Ca5Pd2Ge in I4/mcm by ML-r²SCAN -> interband contribution to ε2 at 3 eV 6.52
Zr4PbGe7 in #119 by ML-r²SCAN -> interband contribution to ε2 at 3 eV 21.6
La2PtMn3In4 in #115 by ML-r²SCAN -> interband contribution to ε2 at 3 eV 10.2
ScRuCuMg in #166 by ML-r²SCAN -> interband contribution to ε2 at 3 eV 12.4